These calculated values have been blurred a little, so none is exact

1. hexagonal La2O3, vacant O site and the H interstitial on neighbouring sites: approximate HSE06 (remark: the atom fills the vacancy) location of ε(+3/+1) above the valence band edge 2.25 eV
2. beta-Si3N4, P on Si's site next to a vacancy of Si: approximate HSE06 (remark: the host may rearrange around P_Si–v_Si(-2); P_Si–v_Si can rearrange into a lower defect) -2/-3 thermodynamic level (from VBM) 2.74 eV
3. HfO2 in Pca21, nearest-neighbor pair of substitutional La on the Hf sublattice and a F_O substitution: approximate HSE06 +1/0 level, VBM-referenced 0.65 eV
4. diamond-cubic Ge in Fd-3m, nearest-neighbour configuration of an interstitial F atom and an interstitial F atom: approximate HSE06 0/-2 charge-state transition energy above the VBM 0.35 eV
5. sinoite (Si2N2O), O on N's site: approximate HSE06 (remark: some electrons of O_N(-3) may be the host's own) -1/-3 charge-state transition energy above the VBM 5.84 eV
6. rock-salt MgO, Ga on the Mg site: approximate HSE06 transition level above valence band (+1/-1) 6.33 eV
7. cubic diamond (C), single Si atom replacing C next to the S-on-C substitution: approximate HSE06 ε(+2/+1) referenced to the valence band edge 2.54 eV
8. α-quartz SiO2, complex of a single Mg atom replacing Si and C substituting for Si at nearest-neighbour separation: approximate HSE06 (remark: the host may rearrange around C_Si–Mg_Si(+1); C_Si–Mg_Si can rearrange into a lower defect) +1/0 level relative to the VBM 0.71 eV
9. zinc-blende InP, complex of O in place of one P atom and a missing P atom: approximate HSE06 (remark: the host may rearrange around O_P–v_P(+2); the host may rearrange around O_P–v_P(0)) ε(+2/0) referenced to the valence band edge 0.68 eV
10. wurtzite BeO in P63mc, V_O defect as a nearest neighbour of Li occupying one Be site: approximate HSE06 (remark: Li_Be–v_O(-3) is lower with its parts further apart; some electrons of Li_Be–v_O(-4) may be the host's own; Li_Be–v_O(-4) has rearranged away from the named sites; Li_Be–v_O(-4) may not be converged) energy of the -3/-4 transition above the valence band top 9.65 eV
11. alpha-Al2O3 in R-3c, F on O's site next to Zr on Al's site: approximate HSE06 (remark: some electrons of F_O–Zr_Al(-3) may be the host's own) thermodynamic -2/-3 level above the valence band 7.87 eV
12. 4H-SiC in P63mc, C on Si's site next to interstitial N: approximate HSE06 (remark: C_Si–N_i(+1) can rearrange into a lower defect; the host may rearrange around C_Si–N_i(+1); C_Si–N_i(0) can rearrange into a lower defect; C_Si–N_i can rearrange into a lower defect) (+1/0) level measured from the valence band maximum 1.47 eV
13. 2H-WS2 in P63/mmc, Nb on the W site beside substitutional N on the S sublattice: approximate HSE06 -1/-2 ionization level above the VBM 0.74 eV
14. wurtzite AlN in P63mc, Mg on Al's site next to a vacancy of Al: approximate HSE06 (remark: Mg_Al–v_Al can rearrange into a lower defect) energy of the -2/-3 transition above the valence band top 2.6 eV
15. InGaZnO4 in P2/m, Al atom occupying a Ga site paired with a missing Ga atom, an ordered alloy: approximate HSE06 (remark: Al_Ga–v_Ga can rearrange into a lower defect) ε(-2/-3) above the valence band maximum 1.41 eV
16. wurtzite GaN, N at an interstitial site adjacent to C substituting for Ga: approximate HSE06 transition level above valence band (+3/+2) 0.72 eV
17. SiGe, ordered as zinc blende (the real alloy is random), P_Ge-V_Si pair: approximate HSE06 (remark: at or just beyond a band edge in HSE06) transition level above valence band (-2/-3) 1.26 eV
18. HfSiO4 in I41/amd, first-neighbour pair formed by the N-on-O substitution and the Si_Hf substitutional defect: approximate HSE06 (remark: N_O–Si_Hf(+5) may not be converged; N_O–Si_Hf(+4) may not be converged) ε(+5/+4) referenced to the valence band edge 1.27 eV